Machine-learning estimates, not calculations

We ran estimated r2SCAN+rVV10 on the hexagonal PtSn(10-10)/trigonal CaMg₂As₂(10-11) interface (remark: this method failed a lab check: work of separation) and found that its interface separation energy is 0.96 J/m^2.
When the cubic FeRh(100)/rhombohedral AgInO₂(01-12) interface is calculated with estimated r2SCAN+rVV10 (remark: this method failed a lab check: work of separation), the interface separation energy is 2.51 J/m^2.
We ran estimated r2SCAN+rVV10 on the cubic Ta₃Al₂C(110)/orthorhombic CaAg(001) interface and found that its interface separation energy is 2.21 J/m^2.
When the cubic BaNbO₃(110)/cubic LaMg(100) interface is calculated with estimated r2SCAN+rVV10, the interface separation energy is 1.66 J/m^2.